Machine-learning estimates, not calculations

Within ML-r2SCAN+rVV10, bcc K(100) covered by cubic LaRu2(110) is found to have a W_sep of 0.83 J/m².

rutile IrO2(100) covered by orthorhombic Ta3S2(010) was studied in ML-r2SCAN+rVV10, where its W_sep equals 2.19 J/m².